Machine-learning estimates, not calculations

- monoclinic HfO₂, pair made of potassium in an interstitial position and strontium substituting for hafnium (Kᵢ–Sr_Hf): ML-HSE06 pairing energy for (Sr_Hf–Kᵢ)²⁺ formed from Sr_Hf⁺ + Kᵢ⁺ (positive means attraction) 0.15 eV
- alpha-Al₂O₃, pair made of phosphorus substituting for aluminum and lithium substituting for aluminum (P_Al–Li_Al): estimated HSE06 pairing energy for EF at the VBM (positive means attraction) -0.15 eV